Crystal	Space group	Method	Phonon free energy F_ph(200 K) [meV per atom]
NaCO(PO4)	C2/c	ML-r²SCAN	96.3